Estimates, from a fitted model

# ML-estimated highest zone-centre phonon frequency [cm⁻¹]; ML-estimated average atomic volume [Å³ per atom]; ML-estimated ΔH_f [eV/at.]; ML-estimated shear modulus [gigapascals]; ML-estimated Debye temperature θ_D [kelvins]
SbP3O9: 1300 13.45 -2.17 26 365
germanium diphosphide (GeP2): 430 18.50 -0.11 31 346
DyTaSe4 (dysprosium tantalum selenide) (space group #141): 250 24.9 -1.32 24 196
Ho0.1Y0.9CrOSe2: 490 17.92 -2.01 44 300
In2FeO4: 650 12.61 -1.79 54 408
NiS1.62Se0.38: 460 15.88 -0.42 52 384
GaSb0.11P0.89 (space group #216): 380 21.1 -0.46 51 410
Si0.05C0.95 (space group P63/mmc): 1700 9.09 0.03 110 874
Si6Br4O2: 870 24.8 -0.89 14 235
In2PClO4: 980 15.92 -1.95 22 272
CdFe2Se3 (cadmium iron selenide): 260 23.0 -0.45 17 198
SrCa2Sb2 (strontium calcium antimonide): 190 35.5 -1.17 19 223
TiCo4O8 (titanium cobalt oxide): 720 9.78 -1.70 77 544
AgTa(PO4)2: 1300 13.82 -2.39 36 350
Rb3GdCl6: 250 34.2 -2.41 8 168
PdCrSi2 (palladium chromium silicide): 410 13.26 -0.37 79 465
GdGeSe3: 290 25.3 -1.23 21 204
Gd3AgF10 (gadolinium silver fluoride): 520 13.54 -3.85 34 312
Ge2Os5Ru (space group #140): 280 14.01 0.04 120 310
CdSnN2: 650 15.05 0.06 55 363
Yb6WO12: 760 12.84 -3.50 73 395
RbP2 (rubidium phosphide): 580 30.3 -0.48 8 189
HfMgSb2 (hafnium magnesium antimonide): 230 24.7 -0.56 34 244
Rb3IrO3 (rubidium iridium oxide) (space group #176): 650 22.1 -1.32 14 186
SnV2O6: 790 10.53 -2.29 90 589
LaSbSi: 350 26.5 -0.87 40 296
HgSiAg2Se4: 440 25.1 -0.32 14 168
Cd0.9Pb0.1S0.98Se0.02: 300 25.0 -0.71 16 203
Sr5Bi5O14 (strontium bismuth oxide): 550 15.74 -2.04 48 337
NbEuTe4 (niobium europium telluride): 230 30.5 -0.87 16 153
Li0.45Cu2.55N (lithium copper nitride): 660 12.11 0.06 42 331
Co4O9Ru2: 720 10.33 -1.26 58 432